ML estimates (not calculations).

K2VO8P2 (P4bm) was studied in ML-r2SCAN+U, where its 12 component of the elastic stiffness tensor in Voigt notation equals 54 GPa.

Within ML-r2SCAN meta-GGA, CoFe2Nb3B (P-1) is found to have a Poisson's ratio ν of 0.296.